## Ca2PdCu3As4 [No. 115]
ML-r²SCAN results
ω_p: 4.22 eV

## Ta5Ga2C3(12-32) slab [No. 166]
ML-RPBE results
E_ad of O using RPBE: -1.68 eV

## a-SiO2/a-HfO2 interface with Ti–B oxide interlayer (cation ratio 75:25)
ML-r²SCAN results
remark: a learned potential made the glass; this method failed a lab check; the HfO2 is largely crystalline
gate threshold voltage shift: -0.097 V

## R-3m RbHoS2(10-14) on Pca21 ZrO2(110)
ML-r²SCAN+rVV10 results
remark: this method failed a lab check
interface separation energy: 1.13 J/m²

## BaCoGe [No. 67]
ML-r²SCAN+rVV10 results
estimated electronic band gap: 0.00 eV

## CuAuCrO5 [No. 2]
ML-r²SCAN+U and HSE06 results
static relative permittivity: 9.8

## Ho5V3As2O20 [No. 13], at 300 K
ML-r²SCAN results
lattice thermal conductivity κ_pure of isotopically pure material: 2.75 W m⁻¹ K⁻¹

## La2Au5Sn3 [Ibam], (121) surface
ML-r²SCAN results
surface energy σ: 0.79 J/m²